## amorphous Ge31Sb14Mg8Te47
ML-r2SCAN+D3 results
remark: a learned potential made the glass
estimated gap without tail states: 1.06 eV

## face-centered cubic zinc, dilute Bi solute
ML-DFT (r2SCAN) results
heat of solution from its element: 1.47 eV

## Sr5Si3 on c-BN(001)
ML-DFT (r2SCAN) results
interface energy: 3.52 J/m²

## PS2 [P2_1]
ML-r2SCAN+rVV10 results
mean lattice thermal conductivity with one isotope of each element at 300 K by the Boltzmann equation in r2SCAN: 1.59 W/(m K)